Estimates for ideal, clean interfaces

At the ML-estimated r²SCAN+rVV10 level, CsCl-type TiTc(110) grown on orthorhombic Ir<sub>2</sub>Si(010) shows a work of separation of 5.9 J m⁻². At the ML-estimated r²SCAN+rVV10 level, face-centered cubic palladium(100) grown on cubic potassium hexachlorostannate (100) (remark: this method failed a lab check: work of separation) shows a work of separation of 0.45 J m⁻². At the ML-estimated r²SCAN+rVV10 level, CrB-type tantalum monoboride (001) grown on hexagonal Ru<sub>2</sub>B<sub>3</sub>(10-10) shows a work of separation of 4.87 J m⁻². At the ML-estimated r²SCAN+rVV10 level, R-3m PdCoO2(01-12) on P-3m1 AgScSe2(10-10) (remark: this method failed a lab check: work of separation) shows a work of separation of 1.22 J m⁻².